{"compound": "glassy 76.5SiO₂-13.6Al₂O₃-9.9Y₂O₃ (mol%)", "method": "ML-r2SCAN", "remark": "a learned potential made the glass", "formation energy [eV/atom]": -3.09}
{"compound": "glassy 93SiO₂-7MgO (mol%)", "method": "ML-r2SCAN", "remark": "a learned potential made the glass", "formation energy [eV/atom]": -2.91}
{"compound": "glassy La₀.₄₃Si₀.₂₉Mg₀.₂Ti₀.₀₈O₁.₀₉₅N₀.₃₂₇", "method": "ML-r2SCAN", "remark": "a learned potential made the glass", "formation energy [eV/atom]": -2.84}
{"compound": "amorphous Sb79Al21 oxide", "method": "ML-r2SCAN", "remark": "a learned potential made the glass", "formation energy [eV/atom]": -2.02}
{"compound": "glassy 74.4SiO₂-11Ta₂O₅-5.2La₂O₃-9.3MgO (mol%)", "method": "ML-r2SCAN", "remark": "a learned potential made the glass", "formation energy [eV/atom]": -2.99}
{"compound": "amorphous Si39Mg34La27 oxide", "method": "ML-r2SCAN", "remark": "a learned potential made the glass", "formation energy [eV/atom]": -3.19}
{"compound": "amorphous Ge30S44Se26", "method": "ML-r²SCAN+D3", "remark": "a learned potential made the glass", "formation energy [eV/atom]": -0.21}
{"compound": "glassy Si₃₁Sb₂₉S₄₀", "method": "ML-r²SCAN+D3", "remark": "a learned potential made the glass", "formation energy [eV/atom]": -0.27}
{"compound": "glassy Ti₀.₆₁Si₀.₃₉O₁.₆₆N₀.₂₂₆", "method": "ML-r2SCAN", "remark": "a learned potential made the glass", "formation energy [eV/atom]": -2.69}
{"compound": "glassy Ta₀.₅₈Si₀.₄₂O₁.₈₇₁N₀.₂₈", "method": "ML-r2SCAN", "remark": "a learned potential made the glass", "formation energy [eV/atom]": -2.64}
{"compound": "glassy 29.9Ta₂O₅-53.2SiO₂-16.9TiO₂ (mol%)", "method": "ML-r2SCAN", "remark": "a learned potential made the glass", "formation energy [eV/atom]": -2.93}
{"compound": "glassy Si₀.₆₈Sr₀.₂₃Ta₀.₀₉O₁.₂₅₃N₀.₃₇₄", "method": "ML-r2SCAN", "remark": "a learned potential made the glass", "formation energy [eV/atom]": -2.54}